Rough figures, taken from calculations and perturbed at random

Calculations on Cu migration by the interstitial mechanism in GaP [F-43m] (zinc-blende, charge +1) with approximate r2SCAN yield an activation energy for migration (in all three dimensions) of 0.42 eV.